Every entry in this file is a machine-learned estimate of what the listed functional would return, not a calculated or measured result. Some random noise has been added.

System: one Bi atom in place of a host O atom directly beside Na occupying one Sr site in SrTiO3; functional: ML-estimated HSE06; neutral complex binding energy: about 2.98 eV.
For the O vacancy immediately neighbouring P occupying one Cu site in Cu2O (Pn-3m) (remark: all defects neutral), the defect-defect binding energy at the ML-estimated HSE06 level of theory is 2.1 eV.
The pair stabilization energy (energy saved by combining two neutral defects into a neutral complex) that ML-estimated HSE06 assigns to the 1NN complex of the C_Se substitutional defect with Bi substituting for Se in bulk 2H-WSe2 is 0.63 eV.
Method: ML-estimated HSE06; property: association energy (energy released on pairing, with all species neutral); structure: bulk 2H-WS2 with a single Ta interstitial sitting right next to Nb at an interstitial site; value: about 0.88 eV.
Going by ML-estimated HSE06, the defect-pair binding energy for a defect pair in tetragonal SrTiO3 with a vacant O site next to a single Ba atom replacing Sr (remark: all defects neutral) should be 0.5 eV.
The association energy (energy released on pairing, with all species neutral) for the nearest-neighbour pair of the Mo-on-Cu substitution and an extra B atom between lattice sites in Cu2O (Pn-3m), according to ML-estimated HSE06, is 2.1 eV.
Our ML-estimated HSE06 estimate of the pair stabilization energy (energy saved by combining two neutral defects into a neutral complex) for the nearest-neighbour configuration of an extra Al atom between lattice sites and a single Au interstitial in zinc-blende ZnS is about 2.2 eV.
What does ML-estimated HSE06 give for the binding energy (energy released when two neutral defects form a neutral pair) of a vacancy left by a missing S atom and an extra S atom on the monolayer in adjacent positions in the monolayer MoS2 lattice? 4.39 eV.
Question: For bulk 2H-MoS2 with Te substituting for S sitting right next to Mg at a site normally held by Mo (remark: all defects neutral), what is the defect-defect binding energy in ML-estimated HSE06? Answer: about 0.4 eV.
The ML-estimated HSE06 binding energy (neutral pair relative to its separate neutral parts, positive if bound) for Si occupying one Ga site directly beside H at a site normally held by P in GaP (F-43m) is about 1.5 eV.
Note that the ML-estimated HSE06 defect-defect binding energy for the nearest-neighbour pair of Li at a site normally held by Si and one Pd atom in place of a host Si atom in orthorhombic Si2N2O (remark: all defects neutral) is about 1.6 eV.
Here the pair dissociation energy (energy needed to split the neutral pair into isolated neutral defects) for Cl at an interstitial site paired with a single Sn atom replacing N at nearest-neighbour distance in orthorhombic Si2N2O is given by ML-estimated HSE06 as 2.2 eV.
Note on a vacant C site and interstitial Ag side by side in 3C-SiC: pairing energy (isolated neutral defects minus neutral pair, positive if bound) with ML-estimated HSE06 is 6.23 eV.
For Te at a site normally held by O directly beside one Fe atom in an interstitial position in Y2O3, the ML-estimated HSE06 defect binding energy (pair and separate parts all uncharged, positive means bound) is -0.3 eV.
For the V_Si defect immediately neighbouring the Re-on-Si substitution in HfSiO4 (I41/amd), the ML-estimated HSE06 neutral complex binding energy is about 5.34 eV.
The binding energy (cost of moving the two defects far apart, all species neutral) that ML-estimated HSE06 assigns to the 1NN complex of an extra Cl atom between lattice sites with substitutional P on the La site in hexagonal La2O3 is 4.5 eV.
